# Predictions of a model fitted to DFT for real and hypothetical materials (not calculations)

crystal & space group & theory & result \\
\hline
Al$_2$HfO$_5$ & Cmcm, #63 & ML-r²SCAN & highest longitudinal phonon frequency at gamma 922 cm-1 \\
Na2SrAl4Ge4O16 & Iba2 & ML-r2SCAN shifted to the HSE06 gap & predicted onset above band gap 0.41 eV \\
δ-TaNi$_3$(001)/rhombohedral InGaZnO$_4$(11-20) & - & ML-r2SCAN+rVV10 & shortest distance across 1.9 Å \\
cesium peroxide & Immm, #71 & ML-r2SCAN+rVV10 & vibrational free energy (1000 K) -444 meV/atom \\
La4Ni2GaAl & P-6m2 & ML-r²SCAN & resistivity times mean free path along best axis 18 ×10⁻¹⁶ Ω m² \\
Sc$_6$Nb$_2$P$_3$Pt & Pnnm, #58 & ML-r²SCAN & elastic constant (C13) 74 GPa \\
Y$_2$Ta$_2$InSi & P4mm, #99 & ML-r²SCAN & sunlight absorbed by an opaque piece 48 % \\
Ca$_2$YCrAs$_2$IrRh & P4mm, #99 & ML-r²SCAN & least unscreened plasma energy over polarisations 1.0 eV \\
orthorhombic TiP$_2$S$_6$(100)/rhombohedral B$_6$P(01-12) & - & ML-r2SCAN+rVV10 & interface dipole 0.6 eV \\
Ca$_2$Al$_2$Ge$_3$ & C2/m, #12 & ML-r²SCAN & permittivity at 633 nm (ε2) 11 \\
CuAl$_5$O$_8$ & F-43m, #216 & ML-r²SCAN & Debye temperature 750 K \\
Rb2CeNpS4 & P2/m & ML-r2SCAN+rVV10 shifted to the HSE06 gap & onset of direct absorption at 1 per μm 2.3 eV \\
orthorhombic Ba1 O2 Pt1 & Cmcm & ML-HSE & reflectance below the gap 0.13 \\
Sr$_3$Ge$_2$Te$_6$ & P3m1, #156 & ML-r2SCAN+rVV10 & mean sound speed 1.8 km/s \\
Sc4OSe3 & I4/mmm & ML-r²SCAN & reflectance (550 nm) 40 % \\
NbCoRuSn & F-43m, #216 & ML-r²SCAN & interband ε2 (1.25 eV) 13 \\